Learned estimates of DFT results for known or invented materials (not first-principles results).

ordered Hg0.5Cd0.5Se0.5S0.5 in R3m, In_Cd center, defect formation energy minimized over growth conditions by ML-r²SCAN+rVV10 with HSE06 band edges (remark: further charges may be stable) → formation energy with Fermi level in mid gap -0.27 eV